| Formula | Space group | Theory | Result |
|---|---|---|---|
| C11H10PaBiSe4Pt | P-1 | ML-r2SCAN+rVV10 | hole effective mass mh* 2.89 m₀ |
| Ba3Ho2Cd2PdO10 | C2/m | ML-r2SCAN | hole effective mass mh* 2.59 m₀ |
| NaMg(NH3)2(CH4)3 | P6_3/m | ML-r2SCAN | hole effective mass mh* 8.9 m₀ |
| C7H7P3O3 | Pmn2_1 | ML-r2SCAN+rVV10 | hole effective mass mh* 4.5 m₀ |
| GaTiSbO6 | P2_12_12 | ML-r2SCAN+rVV10 | hole effective mass mh* 3.7 m₀ |
| Ca2V(HAsO4)2(AsO4)·H2O | C2/c | ML-r2SCAN+U | hole effective mass mh* 16.3 m₀ |
| Ag2GeTeO6 | R3 | ML-r2SCAN | hole effective mass mh* 2.73 m₀ |
| Ba2LaAlSe5 | Cmc2_1 | ML-r2SCAN+rVV10 | hole effective mass mh* 1.32 m₀ |
| Li2H13C6S2N5O12 | P2/c | ML-r2SCAN+rVV10 | hole effective mass mh* 12.4 m₀ |
| RbK5Br6 | C2/m | ML-r2SCAN+rVV10 | hole effective mass mh* 3.3 m₀ |
| RbNpSnO5 | C2/c | ML-r2SCAN | hole effective mass mh* 7.6 m₀ |
| RbCa2Mo2ReO12 | P-1 | ML-r2SCAN | hole effective mass mh* 13.9 m₀ |
| Cd2PCl | I-42d | ML-r2SCAN | hole effective mass mh* 1.37 m₀ |
| N4H8ClNaO2 | P2_12_12_1 | ML-r2SCAN+rVV10 | hole effective mass mh* 12.1 m₀ |
| AlGa2CoAgBiS8 | C2/m | ML-r2SCAN | hole effective mass mh* 1.42 m₀ |
| C5H9N2O8Yb | C222_1 | ML-r2SCAN+rVV10 | hole effective mass mh* 9.9 m₀ |
| MgCd2BeTe4 | I-42m | ML-HSE06 with spin-orbit coupling where it matters, averaged at 300 K, over all directions | average hole effective mass (HSE06) 0.56 m₀ |
| CsMo2O3(PO4)2 | P21/c | ML-r2SCAN+U | hole effective mass mh* 11.0 m₀ |
| Sr2LaInSe5 | Cmc21 | ML-r2SCAN+rVV10 | hole effective mass mh* 1.19 m₀ |
| SH5VSe2O7 | P2_1/m | ML-r2SCAN+U | hole effective mass mh* 6.3 m₀ |
| Sn2Te2SeO8 | P2_1/c | ML-r2SCAN+rVV10 | hole effective mass mh* 3.9 m₀ |
| FeHfI6 | P-31m | ML-r2SCAN+U+rVV10 | hole effective mass mh* 2.95 m₀ |
| CoInGa2O6 | C2/c | ML-r2SCAN+U | hole effective mass mh* 4.9 m₀ |
| Hf3Ga4PtO14 | P1 | ML-r2SCAN | hole effective mass mh* 4.6 m₀ |
| BaPd(CO2)4·H2O | P2_1/c | ML-r2SCAN | hole effective mass mh* 5.7 m₀ |
| H3Rh(PO4)2 | P2_1/m | ML-r2SCAN | hole effective mass mh* 4.3 m₀ |
| Pb6CaTeO10 | C222_1 | ML-r2SCAN | hole effective mass mh* 2.91 m₀ |
| BaSn3S4 | Pm | ML-r2SCAN+rVV10 | hole effective mass mh* 0.46 m₀ |
| SrBiGaO4 | Cmcm | ML-r2SCAN | hole effective mass mh* 1.24 m₀ |
| Fr16H3I4Cl9 | P21/m | ML-r2SCAN+rVV10 | hole effective mass mh* 13.7 m₀ |
| Cs8Na7Mg8H31 | Cmcm | ML-r2SCAN | hole effective mass mh* 2.31 m₀ |
| BaBi2F8 | C2/m | ML-r2SCAN | hole effective mass mh* 2.11 m₀ |